W2CH2 (space group P-3m1); ML-r²SCAN; plasma energy in r2SCAN: 6.0 eV
NiAg2Sn4Se10 (space group R3m); ML-r²SCAN+rVV10; plasma frequency: 0.6 eV
tetragonal Pt3Zn5 (space group I4/mcm, tetragonal); ML-r²SCAN; plasma frequency: 5.2 eV
Sc4CoCu2Zn (space group R-3m); ML-r²SCAN; plasma frequency: 3.7 eV
tetragonal RhLaC2 (space group P4_1, tetragonal); ML-r²SCAN, from the Fermi surface; mean plasma frequency: 0.5 eV
TiFeIrIn (space group F-43m); ML-r²SCAN; plasma frequency: 2.0 eV
tetragonal AgMn2Sr2 (space group P4/mbm, tetragonal); ML-r²SCAN; plasma frequency: 2.4 eV
monoclinic CuZnTa3B2 (space group Cm, monoclinic); ML-r²SCAN; plasma energy in r2SCAN: 3.2 eV
trigonal InMnCrTi4Sb (space group P31m, trigonal); ML-r²SCAN; plasma frequency: 1.9 eV
tetragonal Au7Ru6Ge2Si3 (space group P4/mmm, tetragonal); ML-r²SCAN; plasma frequency: 3.9 eV
monoclinic Au21Cu13Al2CaSr (space group P2, monoclinic); ML-r²SCAN; plasma frequency: 4.6 eV
monoclinic Pt5RhIn6 (space group C2/m, monoclinic); ML-r²SCAN; plasma frequency: 6.0 eV
monoclinic Nb4MgO8 (space group Cm, monoclinic); ML-r²SCAN; plasma frequency: 1.1 eV
monoclinic Ni8Co2Ge (space group C2/m, monoclinic); ML-r²SCAN; plasma frequency: 4.6 eV
rhombohedral Co5In6Al3YLa5 (space group R3m, rhombohedral); ML-r²SCAN; plasma frequency: 1.6 eV
MnFe2SnC (space group Amm2); ML-r²SCAN; plasma frequency: 2.3 eV
tetragonal Au6AgCu (space group P4/mmm, tetragonal); ML-r²SCAN; plasma frequency: 8.0 eV
Zr3PtIr2MgGa2 (space group Amm2); ML-r²SCAN; plasma frequency: 3.4 eV
orthorhombic La7SbPd8Pt3 (space group Pmmm, orthorhombic); ML-r²SCAN; plasma frequency: 2.6 eV
monoclinic GaAgRuLa2 (space group P2_1/m, monoclinic); ML-r²SCAN; plasma frequency: 2.7 eV
hexagonal SnAl31V64C32 (space group P-6m2, hexagonal); ML-r²SCAN; plasma energy in r2SCAN: 2.0 eV
orthorhombic AlYC2 (space group Amm2, orthorhombic); ML-r²SCAN; plasma frequency: 3.1 eV
Ba2Pd6ZnGe (space group C2/m); ML-r²SCAN; plasma frequency: 2.9 eV
orthorhombic Ru6NbSc5 (space group Immm, orthorhombic); ML-r²SCAN; plasma frequency: 5.8 eV
tetragonal ZnPt9Cr2 (space group P4/mmm, tetragonal); ML-r²SCAN; plasma frequency: 4.2 eV
monoclinic CrAgTe4 (space group P2/m, monoclinic); ML-r²SCAN+rVV10; plasma frequency: 1.6 eV
Ni6Ga2Sn (space group C2/m); ML-r²SCAN; plasma frequency: 4.4 eV
cubic InPd4Nb (space group F-43m, cubic); ML-r²SCAN; plasma frequency: 3.3 eV
Y5RhS4 (space group I4/mmm); ML-r²SCAN+rVV10; plasma frequency: 4.0 eV
trigonal AlMg3P8 (space group P-3, trigonal); ML-r²SCAN; plasma frequency: 2.3 eV
Y10As3Te3 (space group P-62m); ML-r²SCAN; plasma frequency: 2.2 eV
Hf3TbC (space group C2/m); ML-r²SCAN; plasma frequency: 2.3 eV